These calculated values have been blurred a little, so none is exact

* monoclinic HfO2 [P21/c], F_O-Sr_Hf complex: approximate HSE06 (remark: the host may rearrange around F_O–Sr_Hf(+1)) (+1/-1) level measured from the valence band maximum 0.8 eV
* HfSiO4 [I41/amd], complex of N substituting for O and substitutional Y on the Hf site at nearest-neighbour separation: approximate HSE06 (remark: the host may rearrange around N_O–Y_Hf(+1)) ε(+1/0) − E_V 2.08 eV
* 4H-SiC, Cl_C-Sc_Si pair: approximate HSE06 ε(+2/+1) − E_V 1.58 eV
* monoclinic ZrO2, complex of substitutional Ga on the Zr sublattice and Nb at a Zr site: approximate HSE06 transition level above valence band (+1/0) 0.41 eV